Estimates, from a fitted model

# ML-estimated Poisson's ratio
C2/m Nd2Ge2O7: 0.32
V0.14Mo0.86B2: 0.22
SiMo5P2: 0.29
PtLiF5: 0.26